Predictions of a model fitted to DFT for materials that may not exist.

When CaYNaSe3 in P21/m (at 300 K) is calculated with ML-r²SCAN+rVV10, the isochoric heat capacity is 1.52 MJ/(m³ K).
We ran ML-r²SCAN+rVV10 on Cu4CaO3 in No. 7 (evaluated at temperature T = 300 K) and found that its isochoric heat capacity is 2.74 MJ/(m³ K).
We ran ML-DFT-r2SCAN on silver dichloride in No. 61 (evaluated at temperature T = 300 K) and found that its isochoric heat capacity is 1.68 MJ/(m³ K).
When Np2BaSeO9 in No. 4 (evaluated at temperature T = 300 K) is calculated with ML-DFT-r2SCAN, the isochoric heat capacity is 2.12 MJ/(m³ K).
When Ba3Mn2O6 in I4/mmm (at 300 K) is calculated with ML-r²SCAN+U, the isochoric heat capacity is 2.33 MJ/(m³ K).
We ran ML-DFT-r2SCAN on Cs2SiH5F in No. 107 (evaluated at temperature T = 300 K) and found that its isochoric heat capacity is 1.27 MJ/(m³ K).
When Cs2Ag2MoO5 in P42/mnm (at 300 K) is calculated with ML-DFT-r2SCAN, the isochoric heat capacity is 1.62 MJ/(m³ K).
When VAlAsO6 in No. 102 (evaluated at temperature T = 300 K) is calculated with ML-r²SCAN+U, the isochoric heat capacity is 3.01 MJ/(m³ K).